Properties predicted by machine learning for real and hypothetical materials (not simulated directly)

Formula & Functional & Remark & Zero-frequency dielectric constant \\
\hline
amorphous HfSrAlO$_x$N$_y$ (Hf:Sr:Al = 67:29:4, O:N = 72:28) & ML-r2SCAN & a learned potential made the glass & 17.5 \\